Machine-learning estimates, not calculations

α-CaF2, interstitial hydrogen atom complexed with a beryllium dopant on a calcium site (H_i–Be_Ca) by estimated HSE06 → association energy for (Be_Ca-H_i)⁻¹ formed from Be_Ca⁰ + H_i⁻¹ (isolated defects minus complex) 1.63 eV
Ge, interstitial oxygen atom complexed with a gallium substitutional (O_i–Ga_Ge) by ML-HSE06 → association energy for neutral pair from neutral constituents (isolated defects minus complex) 0.12 eV
bixbyite In2O3 (Ia-3), Ba on In's site next to F on O's site by ML-estimated HSE06 → association energy for n-type limit, E_F = E_c (isolated defects minus complex) 0.83 eV
2H-WSe2 (P63/mmc), interstitial lithium atom complexed with a vacant tungsten site (Li_i–Va_W) by ML-predicted HSE06 → association energy for (Va_W-Li_i)⁺¹ formed from Va_W⁰ + Li_i⁺¹ (isolated defects minus complex) 0.26 eV
ZnSe, silicon dopant on a selenium site complexed with a cadmium dopant on a zinc site (Si_Se–Cd_Zn) by ML-predicted HSE06 → association energy for (Cd_Zn-Si_Se)⁻¹ formed from Cd_Zn⁰ + Si_Se⁻¹ (isolated defects minus complex) 0.29 eV
alpha-Al2O3 (R-3c), interstitial nitrogen atom complexed with an interstitial carbon atom (N_i–C_i) by ML-estimated HSE06 → association energy for (C_i-N_i)⁺⁶ formed from C_i⁺⁴ + N_i⁺² (isolated defects minus complex) -2.02 eV
monoclinic ZrO2, interstitial cobalt atom complexed with an yttrium dopant on a zirconium site (Co_i–Y_Zr) by ML-HSE06 → association energy for neutral pair from neutral constituents (isolated defects minus complex) 3.89 eV
AlN, iodine dopant on a nitrogen site complexed with a calcium dopant on an aluminum site (I_N–Ca_Al) by estimated HSE06 → association energy for neutral pair from neutral constituents (isolated defects minus complex) 4.33 eV
monoclinic HfO2 (P21/c), vacancy of O next to interstitial Li by estimated HSE06 → association energy for (Va_O-Li_i)⁺³ formed from Va_O⁺² + Li_i⁺¹ (isolated defects minus complex) -0.17 eV
HfZrO4 (Pc), tungsten dopant on a hafnium site complexed with a titanium dopant on a zirconium site (W_Hf–Ti_Zr), alloy with ordered site occupancy by surrogate HSE06 → association energy for (Ti_Zr-W_Hf)⁰ formed from Ti_Zr⁰ + W_Hf⁰ (isolated defects minus complex) 0.13 eV
zircon-type ZrSiO4, sodium dopant on a zirconium site complexed with a germanium dopant on a silicon site (Na_Zr–Ge_Si) by estimated HSE06 → association energy for (Ge_Si-Na_Zr)⁻³ formed from Ge_Si⁰ + Na_Zr⁻³ (isolated defects minus complex) 0.05 eV
rutile GeO2 (P42/mnm), interstitial copper atom complexed with a boron dopant on a germanium site (Cu_i–B_Ge) by ML-estimated HSE06 → association energy for neutral pair from neutral constituents (isolated defects minus complex) 4.44 eV
ZnO, interstitial vanadium atom complexed with an interstitial hydrogen atom by ML-HSE06 → association energy for (H_i-vanadium_i)⁺³ formed from H_i⁺¹ + vanadium_i⁺² (isolated defects minus complex) -0.79 eV
Si, interstitial chlorine atom complexed with an interstitial carbon atom (Cl_i–C_i) by estimated HSE06 → association energy for neutral pair from neutral constituents (isolated defects minus complex) 2.21 eV
GaN, tin dopant on a gallium site complexed with a chlorine dopant on a nitrogen site (Sn_Ga–Cl_N) by ML-predicted HSE06 → association energy for (Cl_N-Sn_Ga)⁺¹ formed from Cl_N⁰ + Sn_Ga⁺¹ (isolated defects minus complex) 0.42 eV
4H-SiC (P63mc), Si on C's site next to interstitial vanadium (V, which isn't a vacancy) by ML-predicted HSE06 → association energy for (Si_C-vanadium_i)⁺¹ formed from Si_C⁰ + vanadium_i⁺¹ (isolated defects minus complex) 0.88 eV
rhombohedral LaAlO3 (R-3c), interstitial beryllium atom complexed with a phosphorus dopant on an oxygen site (Be_i–P_O) by surrogate HSE06 → association energy for (P_O-Be_i)⁺⁵ formed from P_O⁺³ + Be_i⁺² (isolated defects minus complex) -0.5 eV
InGaZnO4 (P2/m), hafnium dopant on a gallium site complexed with an aluminum dopant on a zinc site (Hf_Ga–Al_Zn), alloy with ordered site occupancy by surrogate HSE06 → association energy for (Al_Zn-Hf_Ga)⁺² formed from Al_Zn⁺¹ + Hf_Ga⁺¹ (isolated defects minus complex) -0.22 eV
β-Ga2O3 (C2/m), molybdenum dopant on a gallium site complexed with a fluorine dopant on an oxygen site (Mo_Ga–F_O) by estimated HSE06 → association energy for neutral pair from neutral constituents (isolated defects minus complex) 0.07 eV
β-Si3N4 (P63/m), tin dopant on a silicon site complexed with a gallium dopant on a nitrogen site (Sn_Si–Ga_N) by ML-predicted HSE06 → association energy for (Ga_N-Sn_Si)⁻³ formed from Ga_N⁻¹ + Sn_Si⁻² (isolated defects minus complex) -0.03 eV
MgO, oxygen self-interstitial complexed with an aluminum dopant on a magnesium site (O_i–Al_Mg) by ML-predicted HSE06 → association energy for (Al_Mg-O_i)⁺¹ formed from Al_Mg⁺¹ + O_i⁰ (isolated defects minus complex) 0.09 eV
α-SnO (P4/nmm), fluorine dopant on an oxygen site complexed with an aluminum dopant on a tin site (F_O–Al_Sn) by surrogate HSE06 → association energy for (Al_Sn-F_O)⁺¹ formed from Al_Sn⁰ + F_O⁺¹ (isolated defects minus complex) 0.11 eV
zinc-blende SiGe (F-43m), N on Si's site next to interstitial Ni, an ordered alloy by surrogate HSE06 → association energy for (N_Si-Ni_i)⁰ formed from N_Si⁰ + Ni_i⁰ (isolated defects minus complex) 0.62 eV
tungstenite (WS2) (P63/mmc), interstitial manganese atom complexed with a vacant sulfur site (Mn_i–Va_S) by ML-predicted HSE06 → association energy for (Va_S-Mn_i)⁰ formed from Va_S⁻¹ + Mn_i⁺¹ (isolated defects minus complex) 2.04 eV